Surrogate-model predictions

[surrogate hybrid DFT (HSE06)] β-Ga2O3 (C2/m), In on Ga's site next to Ta on Ga's site: complex binding energy for (In_{Ga}–Ta_{Ga})⁰ formed from In_{Ga}⁰ + Ta_{Ga}⁰ (positive means attraction) = 0.07 eV
[ML-predicted hybrid DFT (HSE06)] 4H-SiC (P63mc), interstitial H next to interstitial Na: complex binding energy for (H_{i}–Na_{i})⁰ formed from H_{i}⁻¹ + Na_{i}⁺¹ (positive means attraction) = 0.9 eV
[estimated DFT (r2SCAN)] rhombohedral YOF (R-3m), antimony diffusing interstitially, q = +1: migration barrier = 1.52 eV
[estimated hybrid DFT (HSE06)] AlN, (As_{N} + Hf_{Al}) complex: complex binding energy for Fermi level at the conduction band minimum (positive means attraction) = 0.75 eV
[ML-DFT (r2SCAN)] orthorhombic Si2N2O (Cmc2_1), germanium diffusing interstitially, q = +4: migration barrier = 1.28 eV
[ML-hybrid DFT (HSE06)] h-BN, (In_{B} + V_{B}) complex (remark: shallow levels aren't counted): (+1/0) thermodynamic transition level below the conduction band edge = 4.54 eV
[ML-hybrid DFT (HSE06)] hexagonal GeO2, (Ti_{Ge} + H_{i}) complex: complex binding energy for (Ti_{Ge}–H_{i})⁺¹ formed from Ti_{Ge}⁰ + H_{i}⁺¹ (positive means attraction) = 0.15 eV
[ML-predicted hybrid DFT (HSE06)] GaN, (Hf_{Ga} + H_{i}) complex: complex binding energy for Fermi level at the conduction band minimum (positive means attraction) = 1.19 eV